# Properties predicted by machine learning for materials that may not exist

Calculations on Ca3W on an amorphous HfO2 substrate with ML-r²SCAN (remark: a learned potential made the glass) yield an unrelaxed work of separation of 2.93 J/m².